Neural-network predictions (not first-principles results).

Calculations on Ni$_3$Fe$_4$(AsO$_4$)$_6$ in P$\bar{1}$ with ML-r2SCAN+U shifted to the HSE06 gap yield a direct absorption at 589 nm of 0.0 per μm.

With ML-r2SCAN+rVV10, we obtain for amorphous C$_{60}$H$_{40}$ (mass density 2.742 g cm⁻³) (remark: a learned potential made the glass; the potential biases the coordination) a mean coordination of 3.8.

Calculations on SbOF3 in Cc with ML-r2SCAN, of the electrons alone, at long wavelengths yield a refractive index of 1.600.

Calculations on CdZn$_4$S$_5$ in P3m1 with ML-r2SCAN+rVV10 shifted to the HSE06 gap yield an efficiency of an ideal solar cell 0.5 μm thick by direct absorption of 6.9 %.